Estimates, from a fitted model

# ML-estimated enthalpy of formation from the elements [eV/at.]; ML-estimated highest optical mode frequency [cm⁻¹]; ML-estimated thermal conductivity [W m⁻¹ K⁻¹]
Zn2C is 0.15, 438, 13.6
S0.798Se0.532Zn is -0.77, 348, 2.07
Zr2S3 is -1.83, 349, 14.1
TmSc is -0.11, 179, 12.9
YAgF4 is -3.32, 433, 1.60
La3Co2Sb3O15 is -2.38, 756, 2.72
Rb2MoCl6 is -1.69, 355, 1.02
TaO4 is -2.03, 1135, 4.40
TaGa2 is -0.21, 273, 13.6
ZnSn4 is -0.03, 155, 29.7
HfAl0.4Zn2.6 is -0.33, 274, 28.2
Si0.09Ge0.91 is -0.04, 395, 13.4
GdCd0.9Ca0.1O2.968 is -2.63, 609, 2.57
tellurium(IV) bromide is -0.39, 226, 0.54
CoClO (Pmmn) is -1.01, 715, 6.7
CdI6Tl2Zn is -0.70, 170, 0.289
DyInCl6 is -1.97, 320, 1.05
Ni2MgGa is -0.37, 308, 68
Rb4MgBr6 is -2.01, 210, 0.62
NaAl5 (#113) is -0.04, 363, 41.9
RbBiHg4Ru3O12 is -1.04, 739, 1.49
Ga5Si3 is -0.04, 351, 22.3
Pr2ZnNCl5 is -2.18, 541, 0.96
Cd3Se2Br2 (#199) is -0.82, 219, 0.71